ML estimates for real and hypothetical materials (not calculations)

[ML-r2SCAN] CuPt (space group C2/m, #12): transverse sound speed = 2.11 km/s
[ML-r2SCAN] Ag2GaPmO4 (space group I-4, #82), 300 K: isochoric heat capacity = 2.37 MJ/(m³ K)
[ML-r2SCAN+rVV10] VTe (space group P4/nmm, #129): vibrational free energy (298 K) = -27 meV/atom
[ML-r2SCAN + spin-orbit coupling] Cs4RbNp3O12 (space group Immm, #71): valence spin splitting coefficient α = 0.0000 eV Å